Machine-learning estimates for real and hypothetical materials (not simulated directly):

We ran ML-r2SCAN on La8Te4Ru3Rh6 in Fd-3m and found that its ε″ (interband, 0.75 eV) is 31.3.
When Al2Ga8SnIr intermetallic in No. 12 is calculated with ML-r2SCAN, the ε″ (interband, 0.75 eV) is 74.
We ran ML-r2SCAN on Cr5ZnB2 (chromium zinc boride) in No. 71 and found that its ε″ (interband, 0.75 eV) is 35.2.
When AgPd5Si (silver palladium silicide) in No. 123 is calculated with ML-r2SCAN, the ε″ (interband, 0.75 eV) is 36.1.
When V2PdS in R-3m is calculated with ML-r2SCAN, the ε″ (interband, 0.75 eV) is 44.5.
When LaMgAuSn intermetallic in No. 216 is calculated with ML-r2SCAN, the ε″ (interband, 0.75 eV) is 67.
We ran ML-r2SCAN on Ag2Mo4PdAu intermetallic in No. 38 and found that its ε″ (interband, 0.75 eV) is 59.
When AsKSe2Sn4 in No. 10 is calculated with ML-r²SCAN+rVV10, the ε″ (interband, 0.75 eV) is 15.2.
When Ge3Hf11 in No. 71 is calculated with ML-r2SCAN, the ε″ (interband, 0.75 eV) is 47.2.
When Ba2Ir2Al3 intermetallic in No. 12 is calculated with ML-r2SCAN, the ε″ (interband, 0.75 eV) is 39.3.
We ran ML-r2SCAN on Y3Mg3AlLi2 intermetallic in No. 189 and found that its ε″ (interband, 0.75 eV) is 44.4.
We ran ML-r2SCAN on Ni5Al4As2 (nickel aluminum arsenide) in No. 164 and found that its ε″ (interband, 0.75 eV) is 33.7.
We ran ML-r2SCAN on CuZn2 intermetallic in No. 123 and found that its ε″ (interband, 0.75 eV) is 8.3.
We ran ML-r2SCAN on SrIr3 intermetallic in No. 166 and found that its ε″ (interband, 0.75 eV) is 66.
When Y35In7Ga3Co28Ir2 in Pmm2 is calculated with ML-r2SCAN, the ε″ (interband, 0.75 eV) is 39.3.
When Cr2NbO6 in P-31m is calculated with ML-r²SCAN+U, the ε″ (interband, 0.75 eV) is 4.55.
When LaNiMg intermetallic in No. 62 is calculated with ML-r2SCAN, the ε″ (interband, 0.75 eV) is 49.8.
When TiPd15B8 (titanium palladium boride) in No. 8 is calculated with ML-r2SCAN, the ε″ (interband, 0.75 eV) is 47.9.
We ran ML-r2SCAN on Rh3PdPt12 intermetallic in No. 123 and found that its ε″ (interband, 0.75 eV) is 70.
When CaWSn intermetallic in No. 129 is calculated with ML-r2SCAN, the ε″ (interband, 0.75 eV) is 8.9.
When Ti2Cu8Al intermetallic in No. 71 is calculated with ML-r2SCAN, the ε″ (interband, 0.75 eV) is 44.4.
We ran ML-r2SCAN on CoAu5Ta2 intermetallic in No. 55 and found that its ε″ (interband, 0.75 eV) is 55.
We ran ML-r2SCAN on LaIr2GaGe (lanthanum iridium gallium germanide) in No. 143 and found that its ε″ (interband, 0.75 eV) is 35.7.
We ran ML-r²SCAN+rVV10 on CaLa2YPt4 intermetallic in No. 10 and found that its ε″ (interband, 0.75 eV) is 14.1.